Learned estimates of DFT results for real and hypothetical materials (not calculations):

ML-r2SCAN run on ordered Ca1.5Ba1.5Pt2 (space group Amm2) finished: second-order elastic constant C44 = 20.1 GPa
ML-r2SCAN run on Pa2InB (space group P63/mmc) finished: total solar absorptance of an opaque surface = 40.8 %
ML-r2SCAN+U run on Rb2UO2(BO3) (space group Cmcm) finished: second-order elastic constant C13 = 35 GPa
ML-r2SCAN run on Ba2Bi2O2Se3 (space group C2/m), (001) facet finished: estimated Eg,surf = 1.65 eV
ML-r2SCAN run on Ho28Lu7UAs37 (space group Immm) finished: interband imaginary permittivity ε″ at 0.75 eV = 5.9
ML-r2SCAN run on zircon-type GdAsO4 finished: Frohlich constant for electrons = 2.01
ML-r2SCAN+rVV10 run on amorphous Si58C33P9 oxynitride with 46% N (remark: a learned potential made the glass) finished: mean cation coordination number = 3.89
ML-r2SCAN+rVV10 shifted to the HSE06 gap run on CsGdBeS3 (space group Cmcm) finished: estimated blueshift of the absorption onset from the bandgap = 0.135 eV